Estimates, from a fitted model

For each compound: ML-estimated bulk modulus [GPa]; ML-estimated formation enthalpy [eV/atom]; ML-estimated Young's modulus [GPa]; ML-estimated room-temperature thermal conductivity [W/m·K]
HoW4P12: 168, -0.50, 257, 7.3
Au0.4Pd0.6Te2: 57, -0.21, 64, 10.2
NaGa: 31.5, -0.17, 38.1, 6.8
BaSi0.3Ge0.7O3 (P4mm, no. 99): 71, -2.87, 90, 2.13
CeMn4Bi12: 47.7, -0.16, 47.3, 4.47
MgP: 62, -0.68, 93, 3.64
AgIr: 199, 0.28, 202, 48.0
Ta0.721Nb0.309Se2: 48.5, -0.93, 69, 4.81
Sm2BaAl2O7: 157, -3.63, 239, 3.16
Sr2V2Si4O15: 86, -3.00, 123, 2.36
Ca1.01Pb0.91Pd0.1Fe0.01Si0.98O5: 109, -2.45, 118, 2.33
NiGaF5·2H2O: 49.8, -1.91, 71, 2.34
Sn0.9Pb0.1: 48.4, -0.04, 48.2, 21.2
HgTe0.08S0.92: 56, -0.24, 39.6, 0.60
Mn2TeO4: 72, -1.68, 76, 1.73
Sr2SClSc6: 47.5, -0.88, 66, 1.73
TaS5FePd: 36.5, -0.77, 58, 3.15
Na3Sr3Co2Br3O15: 54, -1.44, 66, 1.39
Dy3Fe3MoO12: 160, -2.70, 176, 2.50
Ba2FeH6: 42.4, -0.53, 63, 2.28
YAs5Se14: 17.5, -0.32, 26.9, 0.89
N6C (P21/m): 10.1, 0.70, 14.0, 4.22
La2C2.7987Ir0.1473: 91, -0.38, 107, 2.42
VCl0.4I1.6 (P-3m1): 20.9, -0.96, 29.4, 1.50
LaNi2AsGe: 113, -0.82, 135, 15.4
SbS: 26.8, -0.27, 37.5, 1.44
GdRu4As12: 134, -0.49, 178, 3.54
LiNiAsO4: 98, -1.72, 142, 4.65
Cl7SbZn2: 15.9, -1.20, 19.9, 0.70
Ba2YCu2.85Fe0.15O6.85: 110, -2.18, 157, 4.67
Ni4O9Ta2: 189, -2.11, 218, 4.92
DyCo5Si3: 176, -0.59, 241, 16.6